A Pt atom occupying a Zr lattice site (Pt_Zr) in Ca2ZrO4 in I4/mmm, tetragonal was studied in an ML model of the study of a defect (r2SCAN, against HSE06's band edges, with one trapped carrier's self-interaction removed) (remark: further charges may be stable), where its E_f(defect) at EF = (EV + EC)/2 for the most favorable chemical potentials equals 0.63 eV.

Al on Pm's site in PmAlO3 in I4/mcm (in the growth that favours it most) was studied in ML-r2SCAN with HSE06 band edges (remark: further charges may be stable), where its formation energy (EF = Eg/2) equals 2.96 eV.

Within an ML model of the study of a defect (r2SCAN+rVV10, against HSE06's band edges), interstitial H in SnGe7Se8 in R3m (remark: further charges may be stable) is found to have an E_f(defect) at EF = (EV + EC)/2 for the most favorable chemical potentials of 1.47 eV.

Within ML-r2SCAN with HSE06 band edges, a P vacancy defect (Vac_P) in Li4P2Te6 in P-3m1, trigonal (under the most favorable growth conditions for the defect) (remark: further charges may be stable) is found to have a formation energy (EF = Eg/2) of 1.21 eV.

Within ML-r2SCAN+rVV10 with HSE06 band edges, a Sc atom occupying a Zn lattice site (Sc_Zn) in ZnAl2Te4 in I-4, tetragonal (under the most favorable growth conditions for the defect) (remark: further charges may be stable) is found to have a formation energy (EF = Eg/2) of 1.24 eV.

A Gd atom occupying a Sn lattice site (Gd_Sn) in SnGe7Te8 in R3m, rhombohedral (under the most favorable growth conditions for the defect) was studied in ML-r2SCAN+rVV10 with HSE06 band edges (remark: further charges may be stable), where its formation energy (EF = Eg/2) equals 0.82 eV.

Within ML-r2SCAN+rVV10 with HSE06 band edges, a Br atom occupying a S lattice site (Br_S) in Rb2S2 in P-62m, hexagonal (under the most favorable growth conditions for the defect) (remark: further charges may be stable) is found to have a formation energy (EF = Eg/2) of 0.69 eV.

A S atom occupying a Ca lattice site (S_Ca) in KCaRhH6 in F-43m, cubic (under the most favorable growth conditions for the defect) was studied in ML-r2SCAN with HSE06 band edges (remark: further charges may be stable), where its formation energy (EF = Eg/2) equals 3.72 eV.